Estimates, from a fitted model

Table. ML-estimated band-gap energy [electron volts].
TaClSe2O7: 4.08
LaAs5Ge3: 0.64
BP0.98As0.02: 2.12
Bi5Te5AsSe2S2: 0.33
Ge0.9Sn0.1NF: 3.83
Ba3Nb2S9: 1.95
BaH6Se2O8: 5.04
Sr6Ni9W5S30: 1.12
CsCd4As5Se12: 1.78
NiSiN2: 2.23
In0.92Ga0.08Se (space group P-6m2, No. 187): 1.35
Cr0.74Ga0.26CuO2 (space group R-3m): 2.97
Cd0.04Mg0.96Te: 3.38
Cu0.91Sr0.09O: 1.08
Ag3Te1.97Mn0.03Au: 0.57
LiPSiS4: 3.24
TiNi0.25Co0.75O3: 2.19
Cs2Ca(ZrSe3)2: 1.58
Na0.13K0.87AsSe2 (space group Cc, No. 9): 1.87
YOF0.2I0.8: 4.57
Bi2Gd0.85Ho0.15O4Cl: 2.38
Na0.15Li0.35GePb1.75S4: 2.06
Zr0.81I0.19S2 (space group R3m, No. 160): 1.76
KMgBrF8: 5.19